ML estimates for real and hypothetical materials (not calculations).

ML-r2SCAN with HSE06's shift predicts that Si24.3Ca14.3O58.3N3.1 glass (remark: a learned potential made the glass; this method failed a lab check) has an estimated Tauc bandgap Eg of 6.15 eV.